None of the values below was calculated or measured; each is a machine-learned estimate of what the named method would yield. Some random noise has been added.

The value we adopt for the estimated r2SCAN+rVV10 relaxed separation work of an interface holding 4.7 H atoms per square nanometre between AgMg(110) and IrO2(100) (rutile structure) (remark: this method has passed no lab check, and failed one on pairs that react) is 3.33 J/m2.
Next is an extra C atom between lattice sites at the boundary between Si(111) and a film of Ti3Ga (relaxed from COD 1523233) (remark: an idealized interface), where estimated r2SCAN puts the segregation energy (negative when the best interface site is more stable than a site inside the semiconductor) at -3.32 eV.
The predicted segregation energy (best interface site versus semiconductor bulk, negative values favour pile-up) for the Na/Ge(111) heterointerface hosting a single Si atom replacing Ge (remark: an idealized interface), using estimated r2SCAN, is about 0.11 eV.
The segregation energy (dopant energy at the best interface site minus that inside the semiconductor) for Nb3In on Si(111) with a single Co interstitial at the interface (remark: an idealized interface), according to estimated r2SCAN, is -2.3 eV.
Method: estimated r2SCAN; property: minimum segregation energy (interface minus semiconductor interior, at the most favourable site); structure: Te on the Ge sublattice at the Ge(111) face beneath a layer of Ni2Si (remark: an idealized interface); value: -1.99 eV.
Evaluating the neutral-pair binding energy (positive when the pair is more stable than its separate neutral parts) for a substitutional Na atom and a single Nb interstitial on neighbouring sites in Ge (Fd-3m) with estimated HSE06 gives about 2.48 eV.
Estimated pair binding strength (energy by which the neutral pair lies below its separate neutral constituents) for the nearest-neighbour configuration of substitutional Ni on the Ge site and one Br atom in place of a host Si atom in SiGe, ordered as zinc blende (the real alloy is random) (estimated HSE06): 2.1 eV.
